According to ML-r2SCAN, UAg2Ge2Se4O18 (C2/c) has an estimated band gap of 1.13 eV.

At the ML-r2SCAN level, Ba2TcO4 (I4/mmm) shows an estimated band gap of 1.45 eV.

At the ML-PBEsol level, Ta4MnCu24Ge6B4 (P-6m2) shows an estimated band gap of 0.00 eV.

According to ML-r2SCAN+U, CoVBO5 (P21/c) has an estimated band gap of 2.08 eV.

At the ML-B3LYP level, Ti7NbC8 (Fm-3m) shows an estimated band gap of 0.00 eV.

According to ML-r2SCAN, Sr3YZr2O9 (P-3m1) has an estimated band gap of 0.00 eV.

According to ML-r2SCAN+rVV10, La6GeIrSe4 (Cmcm) has an estimated band gap of 0.00 eV.

According to ML-r2SCAN, Ca5In2N4 (Cmce) has an estimated band gap of 0.00 eV.

At the ML-r2SCAN level, AgSbSe (Pnma) shows an estimated band gap of 0.05 eV.

At the ML-r2SCAN+rVV10 level, CsPt2IrS6 (P63/mcm) shows an estimated band gap of 1.56 eV.

According to ML-r2SCAN, Zr4Rh3Au (Imm2) has an estimated band gap of 0.00 eV.

According to ML-r2SCAN, Mg2CrIr5B2 (P4/mbm) has an estimated band gap of 0.00 eV.

According to ML-r2SCAN, Cs4Ga2Se5 (P1) has an estimated band gap of 2.74 eV.

At the ML-r2SCAN level, LiAl3SiSb2 (P3m1) shows an estimated band gap of 0.58 eV.

At the ML-PBEsol level, La6Nb3Sn3Pt26 (P4/mmm) shows an estimated band gap of 0.00 eV.

At the ML-r2SCAN+rVV10 level, TlLaS2 (R-3m) shows an estimated band gap of 2.15 eV.

According to ML-r2SCAN, PrSnIr4 (Pmmm) (remark: 4f levels left out) has an estimated band gap of 0.00 eV.

According to ML-r2SCAN, Sm2Se2Mg (P4/mbm) (remark: 4f levels left out) has an estimated band gap of 0.00 eV.

According to ML-r2SCAN, LaPd3Pt2 (Cmmm) has an estimated band gap of 0.00 eV.

At the ML-r2SCAN level, TiZn2Co10W3 (P-1) shows an estimated band gap of 0.00 eV.

At the ML-r2SCAN level, AgScSnS3 (Cmcm) shows an estimated band gap of 1.22 eV.

According to ML-r2SCAN, Ba10Gd2Bi3Cu15O35 (P2/m) has an estimated band gap of 0.00 eV.

At the ML-r2SCAN+rVV10 level, Sr2CdWO6 (P21/c) shows an estimated band gap of 3.61 eV.

At the ML-r2SCAN level, BaLaC4 (C2/m) shows an estimated band gap of 0.00 eV.